Estimates, from a fitted model

# ML-estimated θ_D [K]; ML-estimated polycrystalline Young's modulus [GPa]; ML-estimated melting point [K]; ML-estimated highest optical phonon frequency [cm⁻¹]; ML-estimated linear expansion coefficient [10⁻⁶/K]
Nb0.9Mn2.1: 410 228 1727 333 13.1
CuGe: 330 123 735 251 16.4
Sr2PdH4: 330 73 1079 1205 17.7
TiMn3: 440 188 1566 299 14.9
GePt7: 210 153 1573 198 9.7
Ir2Ru15Se15: 280 143 1415 287 9.8
BaIr2Ge2: 240 122 1814 270 10.5
KTi2Cr2Sb2F2: 260 83 1392 381 17.1
Ni0.99Cd0.01H2O2: 490 95 993 3663 15.8
LiTi3Se6: 250 62 1368 335 18.9
LuSnSe2: 200 63 1409 184 12.8
ScPdIn0.04Cd0.96: 270 112 1407 236 15.1
TiCeIr0.4Au0.6: 180 82 1383 246 10.9
Li8AgO6: 600 129 1242 643 20.4
Zr5B4: 500 263 2237 682 7.4
LiMn2Ge2: 350 105 1169 338 19.9